Properties predicted by machine learning for known or invented materials

crystal  symmetry  functional  bulk modulus K [GPa]
Sr2MnZrSe5  Cmc21  ML-r2SCAN+rVV10  43.6